Estimates only: a machine-learned model predicted what each named method would give, and no value below is a calculation or measurement. Some random noise has been added.

Note on Ag(001)/rutile-type SnO2(101) with S at 3.7 atoms per nm² between film and substrate (remark: not checked against measurements): interfacial work of separation (both surfaces relaxed, impurity retained by the one that binds it more strongly) with ML-estimated r2SCAN is about 0.4 J/m².
If ML-estimated r2SCAN+rVV10 is used for the interface between Ba(110) and Co2Si-type Ni2Si(100) containing 7.7e14 Cl atoms per square centimetre (remark: this method has passed no lab check, and failed one on pairs that react), the resulting relaxed work of separation (cost per unit area of detaching the film, with the impurity on the more favourable face) is 2.0 J/m2.
According to ML-estimated r2SCAN, the relaxed adhesion energy (work per area to split the interface, minimized over which surface keeps the impurity) for Au(001)/Pd2Si(11-21) (Fe2P structure) with F at 0.20 monolayer coverage between film and substrate (remark: not checked against measurements) equals 1.1 J/m2.
The table lists the ML-estimated r2SCAN+rVV10 work of separation (relaxed, with the impurity staying on whichever surface gives the lower energy) for Sr(001)/litharge-type SnO(001) with 3.5e14 atoms/cm² of H between film and substrate (remark: this method failed a lab check: a work of adhesion's change between two substrates) as about 0.3 J/m2.
In ML-estimated r2SCAN+rVV10, the separation energy per unit area (after relaxation, impurity kept on the side that minimizes the energy) associated with Au(111) deposited over a sheet density of 3.7e14 C atoms per cm² on rutile-type SnO2(101) (remark: this method failed a lab check: a work of adhesion's change between two substrates) is 0.35 J/m2.
The ML-estimated r2SCAN+rVV10 data give the relaxed work of separation for the CuAu(101)/4H-type SiC(11-20) junction incorporating N at a dose of 1.1e15 cm^-2 (remark: this method failed its lab check) as 0.99 J/m².
The predicted relaxed film-substrate work of separation for the Sn(100)/rock salt-type TaN(001) junction incorporating an amount of F equivalent to 2/3 ML (remark: not checked against measurements), using ML-estimated r2SCAN, is 0.05 J/m2.
ML-estimated r2SCAN puts the relaxed separation work (lower of the values for leaving the impurity on the film or on the substrate) for Ni(111) in contact with Ta-ended TaN(0001) (ε-TaN structure) across an interface containing B at an areal density of 5.7 nm^-2 (remark: not checked against measurements) at about 5.6 J/m2.
For a system consisting of Cu(111)/Sr-ended SrZrO3(101) (orthorhombic perovskite structure) with 3.0e14 atoms/cm² of B between film and substrate (remark: not checked against measurements), the ML-estimated r2SCAN relaxed interfacial work of separation is 1.83 J/m².
